Calculated results with some random noise added

{"formula": "wurtzite AlN", "sg": "P63mc", "case": "C on N's site next to Sc on Al's site", "xc": "approximate HSE06", "remark": "C_N–Sc_Al(+4) may not be converged; C_N(+4) may not be converged", "E_b (C_N⁴⁺ + Sc_Al⁰ → (C_N-Sc_Al)⁴⁺, positive means attraction) [eV]": 0.42}
{"formula": "MgO", "sg": "Fm-3m", "case": "pair made of a B atom occupying a Mg lattice site and a Li atom occupying a Mg lattice site", "xc": "approximate HSE06", "remark": "at or just beyond a band edge in HSE06", "transition level ε(2-/1-) measured down from the CBM [eV]": -0.01}
{"formula": "beta-Ga2O3", "sg": "C2/m", "case": "pair made of a Si atom occupying a Ga lattice site and a Sn atom occupying a Ga lattice site", "xc": "approximate HSE06", "E_b (neutral defects, positive means attraction) [eV]": -0.31}
{"formula": "wurtzite GaN", "sg": "P63mc", "case": "pair made of a B atom occupying a Ga lattice site and a Be atom occupying a Ga lattice site", "xc": "approximate HSE06", "E_b (B_Ga⁰ + Be_Ga⁰ → (B_Ga-Be_Ga)⁰, positive means attraction) [eV]": 0.8}
{"formula": "o-HfO2", "sg": "Pca21", "case": "pair made of a Sc atom occupying a Hf lattice site and a Ti atom occupying a Hf lattice site", "xc": "approximate HSE06", "remark": "some electrons of Sc_Hf–Ti_Hf(-6) may be the host's own; Sc_Hf–Ti_Hf(-6) may not be converged", "transition level ε(6-/3-) measured from the VBM [eV]": 6.03}
{"formula": "4H-SiC", "case": "pair made of a Be atom occupying a Si lattice site and a Be atom occupying a Si lattice site", "xc": "approximate HSE06", "remark": "Be_Si–Be_Si(-4) may not be converged; Be_Si–Be_Si can rearrange into a lower defect", "E_b (Be_Si²⁻ + Be_Si²⁻ → (Be_Si-Be_Si)⁴⁻, positive means attraction) [eV]": -2.48}
{"formula": "β-Si3N4", "case": "pair made of a Si-on-N antisite and a H interstitial", "xc": "approximate HSE06", "transition level ε(0/2+) measured from the VBM [eV]": 1.85}
{"formula": "rutile SnO2", "case": "pair made of an In atom occupying a Sn lattice site and a Sb atom occupying a Sn lattice site", "xc": "approximate HSE06", "E_b (In_Sn¹⁻ + Sb_Sn¹⁺ → (In_Sn-Sb_Sn)⁰, positive means attraction) [eV]": 0.52}
{"formula": "diamond (C)", "case": "pair made of substitutional Si and substitutional Sn", "xc": "approximate HSE06", "transition level ε(1+/2+) measured from the VBM [eV]": 0.94}
{"formula": "hexagonal BN", "case": "pair made of a B-on-N antisite and a N-on-B antisite", "xc": "approximate HSE06", "E_b (B_N⁰ + N_B¹⁺ → (B_N-N_B)¹⁺, positive means attraction) [eV]": 5.29}
{"formula": "hexagonal La2O3", "sg": "P-3m1", "case": "pair made of a N atom occupying an O lattice site and a Sr atom occupying a La lattice site", "xc": "approximate HSE06", "remark": "the host may rearrange around N_O–Sr_La(+2)", "transition level ε(2+/3+) measured from the VBM [eV]": 2.25}
{"formula": "α-quartz SiO2", "case": "pair made of a N atom occupying an O lattice site and a Sn atom occupying a Si lattice site", "xc": "approximate HSE06", "remark": "the host may rearrange around N_O–Sn_Si(+3); N_O–Sn_Si(+3) may not be converged; the host may rearrange around N_O–Sn_Si(+2)", "transition level ε(2+/3+) measured from the VBM [eV]": -0.07}
{"formula": "bixbyite In2O3", "case": "pair made of a C atom occupying an O lattice site and a W atom occupying an In lattice site", "xc": "approximate HSE06", "remark": "a level of C_O–W_In may be missing", "E_b (neutral defects, positive means attraction) [eV]": 2.88}
{"formula": "corundum (Al2O3)", "case": "pair made of a Cl atom occupying an O lattice site and an Y atom occupying an Al lattice site", "xc": "approximate HSE06", "E_b (neutral defects, positive means attraction) [eV]": 0.7}
{"formula": "cubic GaAs", "case": "pair made of a Ga-on-As antisite and an In atom occupying a Ga lattice site", "xc": "approximate HSE06", "acceptor ionization energy (1-/0) [eV]": 0.35}
{"formula": "baddeleyite (ZrO2)", "case": "pair made of a C atom occupying an O lattice site and a La atom occupying a Zr lattice site", "xc": "approximate HSE06", "acceptor ionization energy (1-/0) [eV]": 2.89}